Estimates for ideal, clean interfaces

- Pm-3m PrMg(100) on Im-3 IrP3(100): ML-estimated r²SCAN+rVV10 (remark: this method failed a lab check: work of separation) work of separation 3.4 J/m²
- cubic TiN(100)/orthorhombic ScGe₂(001) junction: ML-estimated r²SCAN+rVV10 work of separation 1.3 J/m²
- cubic Mo₃Ge(100)/hexagonal Ti₃Se₄(112̄0) junction: ML-estimated r²SCAN+rVV10 work of separation 1.8 J/m²
- rhombohedral Ni₃C(101̄4)/hexagonal Ti(101̄1) junction: ML-estimated r²SCAN+rVV10 work of separation 5.6 J/m²